Formula & Symmetry & Method & ε″ (interband, 0.75 eV) \\
\hline
Ca$_{2}$Ge$_{4}$Pd$_{3}$Pt & P$\bar{4}$m2 & ML-r2SCAN & 54 \\
Ag$_{2}$S$_{6}$ScTi$_{2}$ & P$\bar{3}$1m & ML-r2SCAN & 1.75 \\
InRhTe$_{4}$ & P2/m & ML-r2SCAN+rVV10 & 25.5 \\
Hf8Au2Ga & C2/m & ML-r2SCAN & 52 \\
CuSY$_{3}$ & Pnma & ML-r2SCAN & 38.0 \\
Cu$_{4}$Hf$_{5}$Pb$_{2}$SiSr$_{4}$ & P4/mmm & ML-r2SCAN & 23.7 \\
BiC$_{3}$CuHgTi$_{6}$ & R3m & ML-r2SCAN & 52 \\
Co$_{3}$MoNi$_{3}$ & R3 & ML-r2SCAN & 75 \\
Al4Pt5Zn & P4/mmm & ML-r2SCAN & 25.2 \\
Rh$_{2}$Sc$_{3}$Zn$_{4}$ & C2/m & ML-r2SCAN & 48.3 \\
GeMnSb$_{2}$Te$_{4}$ & P2/m & ML-r2SCAN+rVV10 & 37.1 \\
CaTaAl4Si2 & P4/mmm & ML-r2SCAN & 26.8 \\
Hf2AuAg3 & P4mm & ML-r2SCAN & 19.8 \\
BBiLa$_{2}$Ni & P2$_{1}$/m & ML-r2SCAN & 23.9 \\
Al$_{9}$LaPd$_{2}$ & I4$_{1}$/amd & ML-r2SCAN & 94 \\
InO$_{2}$Ti$_{6}$ & Pnnm & ML-r2SCAN & 42.2 \\
AuCuNi$_{4}$S$_{6}$ & P4mm & ML-r2SCAN & 25.9 \\
MgTi2MnZn2Rh3 & P4/mmm & ML-r2SCAN & 42.5 \\
HfSnY$_{6}$ & P4/mmm & ML-r2SCAN & 46.6 \\
FGe$_{4}$Pd$_{3}$Y$_{2}$ & P$\bar{4}$m2 & ML-r2SCAN & 38.1 \\
Ba$_{6}$Br$_{2}$OSe$_{3}$ & C2/m & ML-r2SCAN+rVV10 & 4.39 \\
Co$_{2}$Ga$_{2}$Ge & P$\bar{3}$m1 & ML-r2SCAN & 19.9 \\
Ba$_{2}$GaMg$_{3}$Si$_{4}$ & P$\bar{4}$m2 & ML-r2SCAN & 11.1 \\
Ir$_{2}$Y$_{3}$Zn$_{9}$ & R32 & ML-r2SCAN & 65 \\